Estimated by a model fitted to DFT

At the surrogate HSE06 level, Vac_O-mediated I_O diffusion in Ga2O3 (space group C2/m) (β-phase, q=+3) shows a migration barrier of 2.53 eV.
At the ML-HSE06 level, migration of the chromium interstitial in BN (space group P6_3/mmc) (hexagonal, q=+1) shows a migration barrier of 0.31 eV.
At the ML-predicted HSE06 level, a complex of a nitrogen vacancy defect and a copper interstitial defect in GaN (remark: shallow levels aren't counted) shows a (+2/+3) level relative to the valence band maximum of 0.02 eV.
At the estimated HSE06 level, Re migration by the vacancy mechanism in SiC (space group F-43m) (3C, on C's site, paired with a vacancy of C, charge +1) shows a migration barrier of 5.62 eV.